Machine-learning estimates, not calculations

Calculations on SrHg(110) [Pm$\bar{3}$m] grown on gadolinium scandate (100) [Pnma] with estimated r2SCAN+rVV10 (remark: this method failed a lab check: work of separation) yield a work of separation W$_{sep}$ of 1.23 J/m2.
With estimated r2SCAN+rVV10, we obtain for bismuth iridate (110) [Fd$\bar{3}$m] grown on FeCo(110) [Pm$\bar{3}$m] a work of separation W$_{sep}$ of 3.01 J/m2.
Calculations on hafnium(10$\bar{1}$1) [P6$_{3}$/mmc] grown on SrHg(111) [Pm$\bar{3}$m] with estimated r2SCAN+rVV10 yield a work of separation W$_{sep}$ of 2.03 J/m2.
With estimated r2SCAN+rVV10, we obtain for InGaAs$_{2}$(112) [P$\bar{4}$m2] [zincblende (110)] grown on tricalcium tungstate (10$\bar{1}$) [P2$_{1}$/c] a work of separation W$_{sep}$ of 1.24 J/m2.